crystal  symmetry  system  functional  remark  result
Mg2SrAs2  P-3m1, #164  technetium substitutional on arsenic  ML-r2SCAN+rVV10 with HSE06 band edges  further charges may be stable  trap level Et − Ev (0/+) 0.41 eV
Mg0.1875Zn0.8125O/Al0.1875Ga0.8125N on In0.1875Ga0.8125N(0001)  -  -  ML-HSE06 + SOC  this method failed a lab check  conduction band offset of Al0.1875Ga0.8125N with respect to Mg0.1875Zn0.8125O 0.23 eV